# A fitted model's guesses for real and hypothetical materials (not first-principles results)

## amorphous Ge71Hf29 oxide
ML-r2SCAN+rVV10 results
remark: a learned potential made the glass
formation energy: -2.27 eV per atom